Estimated by a model fitted to DFT

compound & method & remark & work of separation [J/m²] \\
\hline
Zr$_{5}$Te$_{4}$(110) [I4/m] deposited on V(100) [Im$\bar{3}$m] & ML-predicted r2SCAN+rVV10 & - & 2.2 \\
TmTl(110) [Pm$\bar{3}$m] deposited on YTaO$_{4}$(001) [P2/c] & ML-predicted r2SCAN+rVV10 & this method failed a lab check: work of separation & 1.6 \\
InSe(0001) [P6$_{3}$/mmc] deposited on TlInS$_{2}$(0001) [P6$_{3}$/mmc] & ML-predicted r2SCAN+rVV10 & - & 0.2 \\
Im-3m V(100) on P63mc AlN(10-10) & ML-predicted r2SCAN+rVV10 & this method failed a lab check: work of separation & 2.8 \\
LaSn$_{3}$(110) [Pm$\bar{3}$m] deposited on Al(111) [Fm$\bar{3}$m] & ML-predicted r2SCAN+rVV10 & - & 1.2 \\
Al(001) on SiO2(111) (α-cristobalite structure) & ML-predicted r2SCAN+rVV10 & this method failed a lab check: a work of adhesion's change between two substrates & 0.7 \\
Ru(0001) [P6$_{3}$/mmc] deposited on TaSb$_{2}$(20$\bar{1}$) [C2/m] & ML-predicted r2SCAN+rVV10 & - & 3 \\
MoC(11$\bar{2}$0) [P$\bar{6}$m2] deposited on Ca$_{3}$BN$_{3}$(110) [P4/mmm] & ML-predicted r2SCAN+rVV10 & this method failed a lab check: work of separation & 2 \\
Al(100) [Fm$\bar{3}$m] deposited on MgAs$_{4}$(101) [P4$_{1}$2$_{1}$2] & ML-predicted r2SCAN+rVV10 & this method failed a lab check: work of separation & 0.9 \\
Fm-3m Cu(110) on Pmc21 ScAlN2(100) [wurtzite (11-20)] & ML-predicted r2SCAN+rVV10 & this method failed a lab check: work of separation & 1.9 \\
SrCl$_{2}$(111) [Fm$\bar{3}$m] deposited on GeO$_{2}$(10$\bar{1}$0) [P3$_{1}$21] & ML-predicted r2SCAN+rVV10 & - & 1.1 \\
Hf(0001)/orthorhombic perovskite-type YAlO$_{3}$(001) interface & ML-predicted r2SCAN+rVV10 & this method failed a lab check: a work of adhesion's change between two substrates & 2.4 \\
TiO$_{2}$(100) [P4$_{2}$/mnm] deposited on Al$_{4}$CO$_{4}$(010) [Cmc2$_{1}$] & ML-predicted r2SCAN+rVV10 & - & 1.2 \\
NdSb(100) [Fm$\bar{3}$m] deposited on K$_{2}$Se$_{3}$(110) [Cmc2$_{1}$] & ML-predicted r2SCAN+rVV10 & this method failed a lab check: work of separation & 0.6 \\
R-3m RbLaS2(10-14) on F-43m InP(110) & ML-predicted r2SCAN+rVV10 & - & 0.6 \\
Pm-3m Cu3Au(110) on Cmcm TiSi2(010) & ML-predicted r2SCAN+rVV10 & - & 3.6 \\